Predictions of a model fitted to DFT

compound; space group; theory; remark; maximum zone-center phonon frequency (no LO-TO splitting) [1/cm]
Ba2NiPtO6; No. 31; ML-r²SCAN; without LO-TO splitting; 675
SrCa3Nb2O9; No. 147; ML-HSE06; without LO-TO splitting; 820
Rb4Mn9Sn2Hg5Te20; Cc; ML-HSEsol; without LO-TO splitting; 230
Ta2WO7; No. 4; ML-r²SCANh; without LO-TO splitting; 915
Ca5NbInWN8; Cmc21; ML-r²SCAN; without LO-TO splitting; 899
MgAl2Te4; I-42m; ML-r²SCAN+rVV10; without LO-TO splitting; 360
Nb5ZnTe4Ru; No. 40; ML-r²SCAN; without LO-TO splitting; 271
Sb3OsBr2F11; No. 148; ML-r²SCAN; without LO-TO splitting; 599